Properties predicted by machine learning for known or invented materials (not calculations):

Calculations on LaS(100) on Ni₃Sn₄(100) with ML-r2SCAN+rVV10 (remark: this method failed a lab check) yield an interface separation energy of 2.00 J/m².

With ML-r2SCAN+rVV10, we obtain for YTaO₄(001) on Cu(111) (remark: this method failed a lab check) an interface separation energy of 1.16 J/m².

Calculations on ZrC(100) on Zr₅Al₃C(0001) with ML-r2SCAN+rVV10 (remark: this method failed a lab check) yield an interface separation energy of 2.72 J/m².

With ML-r2SCAN+rVV10, we obtain for LaScO₃(001) on Sr₃Sn₂O₇(100) (remark: this method failed a lab check) an interface separation energy of 1.29 J/m².

With ML-r2SCAN+rVV10, we obtain for Cu(111) on BaNb₄O₆(001) (remark: this method failed a lab check) an interface separation energy of 1.34 J/m².

With ML-r2SCAN+rVV10, we obtain for Sn(100) on tetragonal BaTiO₃(110), coincidence cell 3 (remark: this method failed a lab check) an interface separation energy of 0.72 J/m².

Calculations on Pt₅Se₄(001) on tetragonal GeO₂(100) with ML-r2SCAN+rVV10 (remark: this method failed a lab check) yield an interface separation energy of 0.37 J/m².

With ML-r2SCAN+rVV10, we obtain for GaSb(100) on Sn(101), coincidence cell 2 (remark: this method failed a lab check) an interface separation energy of 1.15 J/m².

Calculations on Ge(110) on Cu₂HgGeS₄(001) with ML-r2SCAN+rVV10 (remark: this method failed a lab check) yield an interface separation energy of 0.75 J/m².

Calculations on In(101) on CaCd₂Sb₂(0001) with ML-r2SCAN+rVV10 (remark: this method failed a lab check) yield an interface separation energy of 0.76 J/m².

With ML-r2SCAN+rVV10, we obtain for TaN(10-10) [P-6m2] on La₂O₂Te(103), coincidence cell 2 (remark: this method failed a lab check) an interface separation energy of 0.95 J/m².

With ML-r2SCAN+rVV10, we obtain for RuAl(110) on BaSi₂O₅(100) (remark: this method failed a lab check) an interface separation energy of 0.45 J/m².

Calculations on BaF₂(111) on InP(100) with ML-r2SCAN+rVV10 (remark: this method failed a lab check) yield an interface separation energy of 0.55 J/m².

With ML-r2SCAN+rVV10, we obtain for Pnma SrCaSi(100) on I-42d CuGaS2(101) (remark: this method failed a lab check) an interface separation energy of 1.49 J/m².

Calculations on F-43m CdTe(110) on P-3m1 CaMg2N2(0001) with ML-r2SCAN+rVV10 (remark: this method failed a lab check) yield an interface separation energy of 0.49 J/m².

Calculations on ZrB₁₂(100) on LaAsTe(101) with ML-r2SCAN+rVV10 (remark: this method failed a lab check) yield an interface separation energy of 1.25 J/m².

With ML-r2SCAN+rVV10, we obtain for Fddd TiSi2(010) on I4/mcm Ta5Si3(110) (remark: this method failed a lab check) an interface separation energy of 4.17 J/m².

With ML-r2SCAN+rVV10, we obtain for Si₂CN₄(100) on Y₃Ge₅(001) (remark: this method failed a lab check) an interface separation energy of 1.28 J/m².

Calculations on MnSb(10-10) on Cu(110) with ML-r2SCAN+rVV10 (remark: this method failed a lab check) yield an interface separation energy of 1.98 J/m².

With ML-r2SCAN+rVV10, we obtain for R3m InSe(0001) on Imma MgB7(011) (remark: this method failed a lab check) an interface separation energy of 0.71 J/m².

Calculations on PtGeSe(010) on SiC(110) [F-43m], coincidence cell 2 with ML-r2SCAN+rVV10 (remark: this method failed a lab check) yield an interface separation energy of 1.71 J/m².

Calculations on ZrSi₂(010) on CdP₂(100), coincidence cell 2 with ML-r2SCAN+rVV10 (remark: this method failed a lab check) yield an interface separation energy of 1.61 J/m².

With ML-r2SCAN+rVV10, we obtain for P21 Te2O5(10-1) on Fd-3m HfMo2(110) (remark: this method failed a lab check) an interface separation energy of 5.12 J/m².

With ML-r2SCAN+rVV10, we obtain for LaInO₃(110) on 6H SiC(0001)B (remark: this method failed a lab check) an interface separation energy of 3.03 J/m².